According to ML-r²SCAN+rVV10, Ir(111) on Ti-ended Ti2GaC(0001) (211 MAX structure) (remark: this method failed a lab check) has a work of separation of 6.3 J/m².

At the ML-r²SCAN+rVV10 level, the Cu3Au(111)/Si-terminated 312 MAX-structured Ti3SiC2(0001) interface (remark: this method failed a lab check) shows a work of separation of 3.0 J/m².

At the ML-r²SCAN+rVV10 level, the Zr(0001)/Ta-terminated CuAl2-structured Ta2B(001) interface (remark: this method failed a lab check) shows a work of separation of 4.1 J/m².

At the ML-r²SCAN+rVV10 level, the CuAu(101)/Pd-terminated delafossite-structured PdCoO2(0001) interface (remark: this method failed a lab check) shows a work of separation of 3.7 J/m².